Estimates, from a fitted model

Columns: ML-estimated fundamental band gap [electron-volts]; ML-estimated heat of formation [eV/atom]; ML-estimated average volume per atom [Å^3]; ML-estimated temperature of fusion [kelvin]
Ge3As2 0.78 -0.05 21.4 769
N0.1Na0.9Li3Ge6 0.79 -0.21 19.49 795
NdCrO2.85Ge0.15 2.67 -3.04 11.71 2313
YO3 4.38 -2.52 11.84 1578
GeLa2S2Se3 1.90 -1.65 25.2 1492
Cu3Ta4F26 4.04 -2.95 13.94 728
Lu2NiO4 3.27 -3.04 11.80 2299
Ag4SeS 0.58 -0.13 19.83 1066
Ga2CuHgSe5 1.17 -0.53 23.9 1172
La0.92Fe0.08SrSeO 1.50 -2.79 23.3 1859
CdBiS1.96Se0.04Br (C2/m, no. 12) 1.84 -0.65 24.8 990
K1.6Cs0.4NaYCl6 6.50 -2.43 29.3 949
Ag0.96Na0.04Tl2I3 2.48 -0.54 35.0 624
Eu0.5Er0.5CrO4 (I41/amd, no. 141) 1.44 -2.71 13.64 1732
B6F36H3In3Rh2 3.68 -2.57 12.56 566
LaKMgWO6 3.63 -2.91 12.66 1830
Ge0.5TePb0.5 0.49 -0.28 30.8 824
Si0.1TePb0.9 0.37 -0.33 32.7 1107
Te2Mo3Se7Cl10 1.64 -0.64 27.1 583
Ca2ZnP1.84As0.16 (I4/mmm, no. 139) 1.70 -1.07 22.4 1620
Ho2TiZnS6 1.14 -1.78 20.4 1486
KInSn0.9Si0.1Se4 2.07 -0.78 31.5 940
Rb0.2K2.8NaSn3Se8 2.16 -0.87 30.9 831
Hg0.95Sr0.05Te 0.30 -0.23 33.2 882